Within ML-r²SCAN+rVV10 with HSE06 band edges, nitrogen substituting for sulfur in Sn2MgY6S14 (P3, #143) (remark: further charges may be stable) is found to have a transition level above valence band (0/-1) of 0.73 eV. Within an ML model of a dielectric-dependent hybrid+SOC, β-Al0.5In0.25Ga1.25O3/β-Ga0.75Al1.25O3 (substrate: β-Al0.5Ga1.5O3(010)) (remark: this method failed a lab check) is found to have a hole barrier from the first layer into the second of 0.19 eV. Within an ML model of the study of adsorption in HSE06+D4 (starting from r²SCAN's structures), the (110) surface of K4MoO4 (P-421c) is found to have an adsorption energy of S by HSE06+D4 of -1.63 eV. the ZrSiSe/monolayer Sb2Te3 junction was studied in ML-r²SCAN+rVV10 with HSE06 band edges (remark: this method failed a lab check), where its electron barrier equals 0.33 eV.